{"compound": "rhombohedral Ga2SSb2", "space_group": "R-3m", "system": "S vacancy migration, path: the easiest", "method": "ML-r2SCAN on a learned potential's paths", "E_mig [eV]": 1.60}